Crystal & Space group & Method & ΔEf [eV/atom] \\
\hline
triclinic AsCd3CsHgTe6 & P1 & ML-DFT-r2SCAN & -0.44 \\
orthorhombic EuPo3RbZn & Cmcm & ML-r²SCAN+rVV10 & -0.99 \\
orthorhombic C9Co4Ru2Ta8Zn2 & Cmc21 & ML-DFT-r2SCAN & -0.38 \\
tetragonal Nb5Se2Te8 & P4/n & ML-r²SCAN+rVV10 & -0.60 \\
orthorhombic Lu2N5ScSm2 & Pnma & ML-DFT-r2SCAN & -1.88 \\
triclinic AlB3Ga2 & P-1 & ML-DFT-r2SCAN & 0.03 \\
Bi8Hf3S13 & P-1 & ML-r²SCAN+rVV10 & -0.85 \\
Cs3YIn2Te6 & C2/m & ML-r²SCAN+rVV10 & -1.11 \\
triclinic Ca2Co4Rh3Si2W & P1 & ML-DFT-r2SCAN & -0.37 \\
tetragonal H4PtRb2 & P42/mnm & ML-DFT-r2SCAN & -0.46 \\
cubic B16MoO8Sb2 & P213 & ML-DFT-r2SCAN & -1.02 \\
monoclinic Al3La2Pd4Pt & C2/c & ML-DFT-r2SCAN & -0.94 \\
tetragonal NbRh2V & P4/mmm & ML-DFT-r2SCAN & -0.45 \\
Nb2BiC6O15F19 & Imma & ML-DFT-r2SCAN & -1.93 \\
cubic Hf3NOs2Re & Fd-3m & ML-DFT-r2SCAN & -0.91 \\
monoclinic AgCeCl5 & C2/c & ML-r²SCAN+rVV10 & -1.79 \\
trigonal AuCoCuTe3 & P-3m1 & ML-r²SCAN+rVV10 & -0.04 \\
TmAg3Cl6 & R-3 & ML-r²SCAN+rVV10 & -1.47 \\
Zr3Ga9Fe4 & P63/mmc & ML-DFT-r2SCAN & -0.33 \\
monoclinic BiMg3Pd & P21/m & ML-DFT-r2SCAN & -0.39 \\
tetragonal Br21Fr18I3K2Se & P-421m & ML-r²SCAN+rVV10 & -1.79 \\
orthorhombic CdHfMoO6 & Cmce & ML-r²SCAN+U & -2.43 \\
orthorhombic Al3Au12Cr4ScZr16 & Pmmm & ML-DFT-PBEsol & -0.42 \\
Ti2MnIn3Ga2Cu4 & I-4m2 & ML-DFT-r2SCAN & -0.18 \\